Compound & Space group & Method & Remark & Minimum lattice thermal conductivity [W/(m K)] \\
\hline
monazite-(Nd) (neodymium orthophosphate) & - & ML-r2SCAN & - & 1.3 \\
WRu5Ga4 & P4/mmm & ML-r2SCAN & probably metallic, and in good metals electrons carry most of the heat & 1.1 \\
calcium lanthanum sulfide & Cmce & ML-r2SCAN & - & 0.67 \\
AgV2F12 & P-1 & ML-r2SCAN & - & 0.63 \\
Ra4SbP & P4/mmm & ML-r²SCAN+rVV10 & probably metallic, and in good metals electrons carry most of the heat & 0.22 \\
YAu3F12 & R-3c & ML-r2SCAN & - & 0.54 \\
Ca5Ga5Ge4Te2 & I4/mcm & ML-r2SCAN & probably metallic, and in good metals electrons carry most of the heat & 0.64 \\
Ti2SeTe3 & P-6m2 & ML-r²SCAN+rVV10 & probably metallic, and in good metals electrons carry most of the heat & 0.43 \\
Ni2MnO6 & C2/m & ML-r²SCAN+rVV10 & - & 1.4 \\
C14H14YN4O6 & P-1 & ML-r²SCAN+rVV10 & - & 1.0 \\
LiMgAs & Pnma & ML-r2SCAN & - & 1.0 \\
MgGeSbAs & Cc & ML-r²SCAN+rVV10 & - & 0.55 \\
Ba2CuZn & R3m & ML-r²SCAN+rVV10 & probably metallic, and in good metals electrons carry most of the heat & 0.22 \\
La2Rh4Sn3Sb & P-4m2 & ML-r2SCAN & probably metallic, and in good metals electrons carry most of the heat & 0.59 \\
CaRhAu & Imma & ML-r2SCAN & probably metallic, and in good metals electrons carry most of the heat & 0.67 \\
TiMo2Nb & Ama2 & ML-r2SCAN & probably metallic, and in good metals electrons carry most of the heat & 1.0 \\